Estimated by a model fitted to DFT

Dy(10-10) [P63/mmc] on ZnGeN2(010) [Pna21] by ML-r²SCAN+rVV10 (remark: this method failed a lab check: work of separation) -> separation work 3.15 J/m2
SrNb4O6(001) [P4/mmm] on MgI2(01-11) [P-3m1] by ML-r²SCAN+rVV10 (remark: this method failed a lab check: work of separation) -> separation work 0.86 J/m2
LaMg3(110) [Fm-3m] on HoHg(110) [Pm-3m] by ML-r²SCAN+rVV10 -> separation work 2.02 J/m2
Ta4N5(100) [I4/m] on PrOCl(001) [P4/nmm] by ML-r²SCAN+rVV10 (remark: this method failed a lab check: work of separation) -> separation work 0.67 J/m2
Sc(0001) on CaO(110) (rock salt structure) by ML-r²SCAN+rVV10 (remark: this method failed a lab check: a work of adhesion's change between two substrates) -> ideal work of separation (W_sep) 1.86 J/m2
NiMnSb(100) [F-43m] on TbAs(100) [Fm-3m] by ML-r²SCAN+rVV10 -> separation work 2.55 J/m2
Hf5Te4(110) [I4/m] on ZrW2(100) [Fd-3m] by ML-r²SCAN+rVV10 -> separation work 2.44 J/m2
PaIr3(110) [Pm-3m] on Ba3As2O8(01-12) [R-3m] by ML-r²SCAN+rVV10 (remark: this method failed a lab check: work of separation) -> separation work 1.79 J/m2
Al(110) [Fm-3m] on CaCl2(100) [Pnnm] by ML-r²SCAN+rVV10 (remark: this method failed a lab check: work of separation) -> separation work 0.25 J/m2
Pb(001) on La2SiO5(−101) (X1 oxyorthosilicate structure) by ML-r²SCAN+rVV10 (remark: this method failed a lab check: a work of adhesion's change between two substrates) -> ideal work of separation (W_sep) 0.43 J/m2
ZrSiS(001) [P4/nmm] on Pd16S7(110) [I-43m] by ML-r²SCAN+rVV10 -> separation work 1.46 J/m2
TiB2(10-12) [P6/mmm] on Hf2S(10-12) [P63/mmc] by ML-r²SCAN+rVV10 -> separation work 3.88 J/m2
Au(001) on Ta2Si(112) (CuAl2 structure) by ML-r²SCAN+rVV10 (remark: this method has passed no lab check, and failed one on pairs that react) -> ideal work of separation (W_sep) 3.35 J/m2
LiPb(11-20) [R-3m] on GaGeTe(0001) [R-3m] by ML-r²SCAN+rVV10 (remark: this method failed a lab check: work of separation) -> separation work 0.34 J/m2
Ir(110) [Fm-3m] on BiCuS2(001) [Pnma] by ML-r²SCAN+rVV10 (remark: this method failed a lab check: work of separation) -> separation work 2.47 J/m2
Sr(0001) [P63/mmc] on KLaO2(10-14) [R-3m] by ML-r²SCAN+rVV10 (remark: this method failed a lab check: work of separation) -> separation work 0.42 J/m2